Values estimated by a neural network (not calculations)

OYPtSi3 (Imm2, orthorhombic) by ML-r2SCAN -> bulk elastic modulus 124 GPa
amorphous W74Zr17Co9 by ML-r2SCAN (remark: a learned potential made the glass) -> volumetric mass density 15.37 g cm⁻³
Ca3Ru on amorphous HfO2 with 7 O/nm² between them by ML-r2SCAN (remark: a learned potential made the glass) -> unrelaxed W_sep 2.97 J/m^2
Bi2TeSe2 (R3m) by ML-r2SCAN+rVV10 (remark: without LO-TO splitting) -> highest optical phonon frequency at Γ 171 cm-1
Ca2RhO3 (Immm, orthorhombic) by ML-PBEsol -> room-temperature resistivity 19.3 uOhm cm
interface of InxGa1−xAs (x = 0.875) with In0.5Ga0.5As0.8125P0.1875, strained to In0.625Al0.375As (001) by ML-HSE06 + spin-orbit coupling (remark: this method failed a lab check) -> hole barrier from the first layer into the second layer 0.08 eV
Sc3ZrN3O (P-1, triclinic) by ML-r2SCAN -> unscreened plasma frequency ω_p from the r²SCAN functional 4.93 eV
Ta2SiB2(100) (Pmmn, orthorhombic) by ML-r2SCAN -> surface energy γ 2.58 J/m^2
Y3In2Si4 (C2/m) by ML-r2SCAN -> estimated VBM–CBM gap 0.00 eV
interface of β-Al0.5In0.25Ga1.25O3 with β-(AlxGa1−x)2O3 (x = 0.25), strained to β-Al0.25In0.25Ga1.5O3 (010) by an ML model of a dielectric-dependent hybrid + spin-orbit coupling (remark: this method failed a lab check) -> electron barrier from the first layer into the second layer 0.22 eV
Sc3Zn2VS8 (R-3m), at 300 K by ML-r2SCAN -> lattice thermal conductivity κ_pure of isotopically pure material 8.3 W m⁻¹ K⁻¹
Nb3S4 (C2/m, monoclinic) by ML-r2SCAN -> shear elastic modulus 66 GPa
Li2YTa2O7(100) (I4/mmm, tetragonal) by ML-r2SCAN -> electron work function 2.30 eV
AgZn2InS4 (I-42m, tetragonal) by ML-HSE06 with spin-orbit coupling where it matters, averaged at 300 K, over all directions -> average hole effective mass (HSE06) 0.92 m₀
Pb2SiO4 (Pm, monoclinic) by ML-r2SCAN (remark: without LO-TO splitting) -> highest optical phonon frequency at Γ 938 cm-1
Ra3UO6 (P2_1/c, monoclinic) by ML-r2SCAN+U -> shear elastic modulus 28.8 GPa
K(110) on SrHfO3(001) (orthorhombic perovskite structure) by ML-r2SCAN+rVV10 (remark: this method failed a lab check) -> W_sep 0.51 J/m^2
CdGa4As4S (R3m, rhombohedral), H interstitial, in the growth limit that most favours this defect by ML-r2SCAN with HSE06 band edges (remark: further charges may be stable) -> defect formation energy at mid-gap 1.79 eV
La(OH)2I (P21/m) by ML-HSE06 -> estimated VBM–CBM gap 4.28 eV
ScTlGaF7 (P2/m, monoclinic) by ML-r2SCAN -> ε_s 13.7
AuInGeS4 (I-4, tetragonal) by ML-r2SCAN -> E_f -0.39 eV per atom
LaRu2Ga3 (P6/mmm, hexagonal) by ML-r2SCAN -> plasma frequency ω_p 3.94 eV
Mg30MnCoO32 (Pmmm, orthorhombic) by ML-r2SCAN+U (remark: without LO-TO splitting) -> highest optical phonon frequency at Γ 637 cm-1
Rh2IrInB (P4/mmm) by ML-r2SCAN, quasi-harmonic to first order -> mean linear thermal expansion coefficient at 300 K from r2SCAN 8.6 ppm/°C
interface of SrZrxTi1−xO3 (x = 0.5) with KNbxSb1−xO3 (x = 0.25), strained to CaZrO3 (001) by an ML model of a dielectric-dependent hybrid + spin-orbit coupling (remark: this method failed a lab check) -> electron barrier from the first layer into the second layer -2.02 eV
RhInPt6 (P4/mmm) by ML-r2SCAN -> bulk elastic modulus 240 GPa
interface between crystalline Hf3Al and a-ZrO2 by ML-r2SCAN (remark: a learned potential made the glass) -> unrelaxed W_sep 4.38 J/m^2
Zr2NbCoAs2O (I4/m) by ML-r2SCAN -> room-temperature resistivity 76 uOhm cm
1L BiOCl/Ti(0001) interface by ML-r2SCAN+rVV10 -> unrelaxed work of adhesion 5.40 J/m^2
Sc2Si3O3N4 (P21) by ML-r2SCAN -> E_f -2.28 eV per atom
amorphous Na31Bi69 by ML-r2SCAN+rVV10 (remark: a learned potential made the glass) -> formation energy -0.10 eV per atom
I41/amd TiO2(101) on P41212 SiO2(101), fit 2 by ML-r2SCAN+rVV10 with HSE06 band edges -> hole barrier from the film into the substrate 0.56 eV